Machine-learning estimates, not calculations

β-Ga2O3, As on O's site next to F on O's site by ML-estimated HSE06 (remark: shallow levels aren't counted) → ε(+6/+4) − E_V 0.79 eV
corundum (Al2O3), complex of beryllium in place of one aluminum atom and a carbon atom at an interstitial site by ML-HSE06 (remark: shallow levels aren't counted) → ε(0/-1) above the valence band maximum 4.67 eV
α-quartz GeO2 [P3121], interstitial Mn beside C in place of one O atom by surrogate HSE06 (remark: shallow levels aren't counted) → transition level above valence band (+3/+2) 1.07 eV
α-quartz SiO2 [P3221], Mg atom occupying a Si site paired with a Cu_i interstitial by ML-HSE06 (remark: shallow levels aren't counted) → thermodynamic charge transition level (+2/+1) from the valence band 0.37 eV
monoclinic ZrO2, Nb at a site normally held by Zr in the first coordination shell of Cl substituting for O by estimated HSE06 (remark: shallow levels aren't counted) → (+2/+1) level measured from the valence band maximum 3.41 eV
zinc-blende GaAs [F-43m], 1NN complex of an extra N atom between lattice sites with Mg at a site normally held by Ga by surrogate HSE06 (remark: shallow levels aren't counted) → (-1/-2) level measured from the valence band maximum 1.13 eV
2H-AlN, N_i-Ni_i complex by surrogate HSE06 (remark: shallow levels aren't counted) → ε(0/-1) above the valence band maximum 3.13 eV
zinc-blende AlAs, Hf-on-Al substitution with F occupying one As site as its nearest neighbour by ML-predicted HSE06 (remark: shallow levels aren't counted) → transition level above valence band (+3/+2) 0.4 eV
zinc-blende ZnS, nearest-neighbour pair of the Ge_Zn substitutional defect and one S atom in an interstitial position by ML-predicted HSE06 (remark: shallow levels aren't counted) → E(0/-1) − E_VBM 3.3 eV
rutile SnO2, S on O's site next to a vacancy of O by ML-predicted HSE06 (remark: shallow levels aren't counted) → transition level for +2/0 relative to the VBM 2.64 eV
bixbyite In2O3 [Ia-3], Al atom occupying an In site next to Sc on the In site by estimated HSE06 (remark: shallow levels aren't counted) → ε(+1/0) above the valence band maximum 0.58 eV
rutile TiO2 [P42/mnm], complex of manganese in place of one titanium atom and substitutional niobium on the titanium sublattice by surrogate HSE06 (remark: shallow levels aren't counted) → location of ε(+1/0) above the valence band edge 1.67 eV
α-SnO [P4/nmm], Cr_i-O_i complex by ML-estimated HSE06 (remark: shallow levels aren't counted) → ε(+1/0) above the valence band maximum 0.61 eV
C [Fd-3m], S on C's site next to interstitial Cl by ML-HSE06 (remark: shallow levels aren't counted) → -1/-2 level relative to the VBM 5.17 eV
wurtzite ZnO, Zn interstitial paired with a single Al atom replacing Zn at nearest-neighbour distance by estimated HSE06 (remark: shallow levels aren't counted) → thermodynamic +3/+1 level above the valence band 2.34 eV
cubic Y2O3 [Ia-3], nearest-neighbour pair of interstitial H and a single Cl atom replacing O by ML-HSE06 (remark: shallow levels aren't counted) → position of the +2/0 level above the VBM 3.21 eV
β-Si3N4 [P63/m], Cr at an interstitial site directly beside the Li_Si substitutional defect by surrogate HSE06 (remark: shallow levels aren't counted) → (+3/+2) level measured from the valence band maximum 0.15 eV
4H-SiC, Ti on Si's site next to interstitial Mn by ML-predicted HSE06 (remark: shallow levels aren't counted) → location of ε(+2/+1) above the valence band edge 1.01 eV
monoclinic HfO2 [P21/c], Al on Hf's site next to I on O's site by ML-HSE06 (remark: shallow levels aren't counted) → location of ε(+6/+4) above the valence band edge 0.47 eV
diamond cubic Si [Fd-3m], Fe at a site normally held by Si next to a single C interstitial by surrogate HSE06 (remark: shallow levels aren't counted) → +1/0 level relative to the VBM 0.2 eV
fluorite CeO2, Cd on Ce's site next to Mg on Ce's site by estimated HSE06 (remark: shallow levels aren't counted) → position of the -2/-4 level above the VBM 1.55 eV
orthorhombic Si2N2O, vacant O site next to a Mn_i interstitial by ML-HSE06 (remark: shallow levels aren't counted) → transition level above valence band (+1/0) 3.78 eV
antiferrodistortive SrTiO3, nearest-neighbour pair of the Fe_Ti substitutional defect and the Zn_Ti substitutional defect by surrogate HSE06 (remark: shallow levels aren't counted) → transition level above valence band (0/-1) 0.83 eV
HfZrO4 [Pc], Ti_Zr-Y_Hf pair, an ordered alloy by estimated HSE06 (remark: shallow levels aren't counted) → transition level above valence band (-1/-2) 3.99 eV
rhombohedral LaAlO3, extra, interstitial lithium atom beside a fluorine interstitial by estimated HSE06 (remark: shallow levels aren't counted) → +2/+1 charge-state transition energy above the VBM 0.32 eV
wurtzite GaN [P63mc], Mg_Ga-Y_Ga complex by ML-estimated HSE06 (remark: shallow levels aren't counted) → thermodynamic charge transition level (0/-1) from the valence band 0.21 eV
2H-WS2 [P63/mmc], Sr on W's site next to interstitial Co by estimated HSE06 (remark: shallow levels aren't counted) → thermodynamic +1/0 level above the valence band 0.02 eV
zinc-blende CdTe [F-43m], one Cu atom in place of a host Cd atom adjacent to the Cu-on-Cd substitution by ML-estimated HSE06 (remark: shallow levels aren't counted) → (-1/-2) level measured from the valence band maximum 0.65 eV
SiGe, ordered as zinc blende (the real alloy is random), missing Ge atom paired with an extra, interstitial K atom by ML-predicted HSE06 (remark: shallow levels aren't counted) → energy of the 0/-1 transition above the valence band top 0.35 eV
crystalline InGaZnO4, with Ga and Zn ordered in rows, Zn_Ga-Cr_i pair by ML-predicted HSE06 (remark: shallow levels aren't counted) → +3/+2 charge-state transition energy above the VBM 0.46 eV
HfSiO4 [I41/amd], single N interstitial with a single Mg atom replacing Hf as its nearest neighbour by ML-HSE06 (remark: shallow levels aren't counted) → ε(-3/-4) referenced to the valence band edge 5.78 eV
Cu2O [Pn-3m], nearest-neighbour pair of a single C atom replacing O and the P-on-O substitution by surrogate HSE06 (remark: shallow levels aren't counted) → 0/-1 level relative to the VBM 1.09 eV